Estimates for ideal, clean interfaces

Task: estimate the ML-estimated r²SCAN+rVV10 result for P42/mnm MgH2(100) on I-42d CuInSe2(101).
Answer: work of separation W_sep 0.65 J m⁻²